# Output of a DFT surrogate for real and hypothetical materials

| Compound | Symmetry | Functional | Remark | Result |
|---|---|---|---|---|
| amorphous Te39Zr31La20B10 oxide | - | ML-r²SCAN with HSE06's shift | a learned potential made the glass; this method failed a lab check | estimated E_Tauc 3.95 eV |
| orthorhombic Ag2BaSnS4(001)/rhombohedral aluminum fluoride (01-12) junction | - | ML-r²SCAN+rVV10 with HSE06 band edges | - | valence-band edge of Ag2BaSnS4 above that of AlF3 6.73 eV |
| Mg8Hg8Te8Se7S | P1 | ML-HSEsol | - | estimated band gap E_g 1.26 eV |
| PbSnGeBr6 | P42nm | ML-r²SCAN+rVV10 | - | m_h* 0.57 m_0 |
| ZrO2–Nb2O5–La2O3 glass (75.8 mol% ZrO2, 17.4 mol% Nb2O5, 6.8 mol% La2O3) | - | ML-DFT (r2SCAN) | a learned potential made the glass | static k value 24.0 |
| tetragonal bismuth oxyselenide (112) with a cubic iridium(110) overlayer | - | ML-r²SCAN+rVV10 with HSE06 band edges | this method failed a lab check | barrier height Φ_Bn -0.33 eV |
| amorphous Si63Ti24Mg13 oxide | - | ML-r²SCAN with HSE06's shift | a learned potential made the glass; this method failed a lab check | estimated E_Tauc 4.63 eV |
| FePaInO6 | P42nm | ML-r²SCAN+U | - | m_h* 1.89 m_0 |